# Properties predicted by machine learning (not simulated directly)

We ran ML-hybrid DFT (HSE06) on NaKUCl6 (P-31c) and found that its predicted energy band gap is 3.34 eV.

When AlFe4Ni2PO12 (P4_122, No. 91) is calculated with ML-hybrid DFT (HSE06), the predicted energy band gap is 2.84 eV.

When SbOsAl4 (F222) is calculated with ML-hybrid DFT (HSE06), the predicted energy band gap is 0.20 eV.

We ran ML-hybrid DFT (HSE06) on Li6Tl4Pt5S10 (P2_1, No. 4) and found that its predicted energy band gap is 1.60 eV.

When Tm2Ni12P7 (P-6) is calculated with ML-hybrid DFT (HSE06) (remark: 4f levels left out), the predicted energy band gap is 0.00 eV.

We ran ML-hybrid DFT (HSE06) on BaAcAs2Ir (Cm, No. 8) and found that its predicted energy band gap is 0.00 eV.

When Li4P2O7 (C2/c, No. 15) is calculated with ML-hybrid DFT (HSE06), the predicted energy band gap is 7.72 eV.

When LiAc2CrO6 (P21/c) is calculated with ML-hybrid DFT (HSE06), the predicted energy band gap is 1.89 eV.

When SnP2O6 (R-3) is calculated with ML-hybrid DFT (HSE06), the predicted energy band gap is 5.36 eV.

We ran ML-hybrid DFT (HSE06) on Ca4LaO(BO3)3 (Cm, No. 8) and found that its predicted energy band gap is 6.12 eV.

We ran ML-hybrid DFT (HSE06) on Cu3Mg3O8 (R-3m, No. 166) and found that its predicted energy band gap is 0.00 eV.

When RuSiO6 (P2_1/c, No. 14) is calculated with ML-hybrid DFT (HSE06), the predicted energy band gap is 2.78 eV.

We ran ML-hybrid DFT (HSE06) on Rh3MnV2F9 (P-3m1, No. 164) and found that its predicted energy band gap is 1.15 eV.

We ran ML-hybrid DFT (HSE06) on TaZn2CrAs2O12 (P4_2nm, No. 102) and found that its predicted energy band gap is 1.87 eV.

When Mg6Y7O16 (I-43d, No. 220) is calculated with ML-hybrid DFT (HSE06), the predicted energy band gap is 0.00 eV.

When AcLaTc2Ni2O12 (Pnma) is calculated with ML-hybrid DFT (HSE06), the predicted energy band gap is 2.18 eV.